Surrogate-model predictions

F-43m ZnS(110) on P2/c YTaO4(001) / ML-predicted r2SCAN+rVV10 / work of separation (WoS): 0.7 J/m²